# Estimates from a network trained on simulations for real and hypothetical materials

## Fr3 Gd1 H11 W1 (No. 6)
ML-DFT (r2SCAN) results
mh*: 9.1 m_0

## Ag3 Mg1 Na1 Rb4 Te8 Zn3 (No. 2)
ML-r²SCAN+rVV10 results
mh*: 0.88 m_0

## Fr2 O3 Zn2 (No. 12)
ML-DFT (r2SCAN) results
mh*: 2.28 m_0

## KRbSc2O4 (P41212)
ML-r²SCAN+rVV10 results
mh*: 3.6 m_0

## Ce1 Cl6 Rb1 (No. 148)
ML-r²SCAN+rVV10 results
mh*: 8.1 m_0

## LiHgSeBr (Pbam)
ML-DFT (r2SCAN) results
mh*: 1.21 m_0

## Al1 Cr2 F15 Y2 (No. 148)
ML-DFT (r2SCAN) results
mh*: 39 m_0

## Ag4ZrS4 (Im-3)
ML-r²SCAN+rVV10 results
mh*: 1.45 m_0